Crystal	Space group	System	Theory	Remark	Result
monoclinic BeAuTe$_2$S$_2$	P2/c, no. 13	-	ML-r2SCAN+rVV10	-	predicted band gap 0.00 eV
SiS	R3m	-	ML-r2SCAN+rVV10	-	mean linear thermal expansion at 300 K 10.5 ppm/K
triclinic Na$_2$ZrSi$_2$O$_7$	P-1, no. 2	-	ML-DFT-r2SCAN	-	electron effective mass 0.89 electron masses
amorphous Ta65Al20Hf15 oxide	-	-	ML-r2SCAN with HSE06's shift	a learned potential made the glass; this method failed a lab check	predicted Tauc gap 4.80 eV
monoclinic KZnGaBr$_4$	P2$_1$/m, no. 11	-	ML-r2SCAN+rVV10	-	shear modulus 6.0 GPa
CaCdGe2P4	I-4	(100) surface	ML-DFT-r2SCAN	-	ionization energy 4.98 eV
rhombohedral KCa$_3$Pb$_3$Cl$_{13}$	R3, no. 146	(01-12)-oriented surface	ML-DFT-r2SCAN	-	surface energy 0.21 J/m²
amorphous In3Se44Te53	-	-	ML-r2SCAN with HSE06's shift	a learned potential made the glass; this method failed a lab check	predicted Tauc gap 0.66 eV
monoclinic CaLa(PO$_4$)F$_2$	Cc, no. 9	-	ML-DFT-r2SCAN	without LO-TO splitting	highest zone-center phonon 1062 cm⁻¹
tetragonal Zr$_2$CdZn$_2$	P4/mbm, no. 127	-	ML-DFT-r2SCAN	-	plasma frequency 2.33 eV
Mo$_3$Si/InGaAs$_2$(001) Schottky junction	-	-	ML-DFT-r2SCAN	-	interface energy 1.45 J/m²
MnFeV4O12	Cmm2	-	ML-r2SCAN+U	without LO-TO splitting	highest zone-center phonon 956 cm⁻¹
Ca0.5Pb0.5HfO3/Ba0.5Ca0.5ZrO3 on Y0.5Bi0.5Sc0.75Lu0.25O3(001)	-	-	an ML model of a dielectric-dependent hybrid + spin-orbit coupling	this method failed a lab check	electron barrier from the first layer into the second -0.34 eV
monoclinic In$_2$Cr$_2$N$_3$	C2/m, no. 12	(311)-oriented surface	ML-DFT-r2SCAN	-	surface energy 0.92 J/m²
melt-quenched amorphous Hf–Zr–Ta–O (22.3 at.% Hf, 7.2 at.% Zr, 3.3 at.% Ta and 67.2 at.% O)	-	-	ML-r2SCAN with HSE06's shift	a learned potential made the glass; this method failed a lab check	predicted Tauc gap 5.06 eV
melt-quenched amorphous SiB$_{3.167}$ (2.404 g/cm3)	-	-	ML-r2SCAN+rVV10	a learned potential made the glass	formation energy 0.27 eV/atom
trigonal TlPbSbBr$_6$	P-31c, no. 163	-	ML-r2SCAN+rVV10	-	hole mass 0.64 m_e
monoclinic Al$_2$O$_3$(100) with a CoGa(110) overlayer	-	-	ML-r2SCAN+rVV10 with HSE06 band edges	this method failed a lab check	electron barrier 2.93 eV
tetragonal BaZnGe$_2$As$_4$	I-4, no. 82	(100)-oriented surface	ML-RPBE	-	adsorption energy of CO by RPBE -0.26 eV
InAs/In$_{0.9375}$Al$_{0.0625}$As$_{0.6875}$P$_{0.3125}$ heterostructure, pseudomorphic on In$_{0.375}$Al$_{0.625}$As(001)	-	-	ML-HSE06 + spin-orbit coupling	this method failed a lab check	hole barrier from the first layer into the second 0.22 eV
CaCoIn4	Pmma	-	ML-DFT-r2SCAN	-	formation energy -0.25 eV per atom
melt-quenched amorphous Si–Y–Mg–Ba–O–N (22 at.% Si, 8.2 at.% Y, 7.8 at.% Mg, 5.2 at.% Ba, 32.4 at.% O and 24.5 at.% N)	-	-	ML-r2SCAN+rVV10	a learned potential made the glass	Young's modulus 110 GPa
tetragonal Li$_3$AgO$_2$	P4$_2$/mnm, no. 136	-	ML-DFT-r2SCAN	-	electron effective mass 0.83 electron masses
Al3Sc(111) on LaInO3(100) (orthorhombic perovskite structure)	-	-	ML-r2SCAN+rVV10	this method failed a lab check	work of separation 2.01 J/m²